Estimates for ideal, clean interfaces

FeGa$_{3}$(101) [P4$_{2}$/mnm]/GaN(110) [F$\bar{4}$3m] junction; surrogate r2SCAN+rVV10; ideal work of separation: 2.25 J/m^2
LiTl(110) [Pm$\bar{3}$m]/PrH$_{2}$(111) [Fm$\bar{3}$m] junction; surrogate r2SCAN+rVV10; ideal work of separation: 1.03 J/m^2
Zr$_{2}$Se(100) [Pnnm]/NaAlF$_{4}$(010) [Cmcm] junction; surrogate r2SCAN+rVV10 (remark: this method failed a lab check: work of separation); ideal work of separation: 0.31 J/m^2
HfB$_{2}$(0001) [P6/mmm]/Zn(0001) [P6$_{3}$/mmc] junction; surrogate r2SCAN+rVV10; ideal work of separation: 3.42 J/m^2
La(0001) [P6$_{3}$/mmc]/TaAs$_{2}$(10$\bar{1}$) [C2/m] junction; surrogate r2SCAN+rVV10; ideal work of separation: 2.68 J/m^2
Fd-3m LaNi2(111) on Fd-3m YRh2(111); surrogate r2SCAN+rVV10; ideal work of separation: 3.94 J/m^2
P4/nmm AcOBr(001) on Fm-3m SnF3(100); surrogate r2SCAN+rVV10; ideal work of separation: 0.53 J/m^2
I4/mcm Nb5Si3(101) on R-3m PtCoO2(0001); surrogate r2SCAN+rVV10; ideal work of separation: 6.34 J/m^2
I4/mmm WSi2(110) on Fm-3m CeO2(111); surrogate r2SCAN+rVV10 (remark: this method failed a lab check: work of separation); ideal work of separation: 1.73 J/m^2
R-3m NaInSe2(01-12) on Pnnm FeAs2(010); surrogate r2SCAN+rVV10; ideal work of separation: 0.63 J/m^2
SiO$_{2}$(101) [P4$_{1}$2$_{1}$2]/Ca$_{3}$VN$_{3}$(010) [Cmcm] junction; surrogate r2SCAN+rVV10; ideal work of separation: 2.37 J/m^2
Cu$_{2}$GeTe$_{3}$(010) [Imm2]/TiC(100) [Fm$\bar{3}$m] junction; surrogate r2SCAN+rVV10; ideal work of separation: 1.02 J/m^2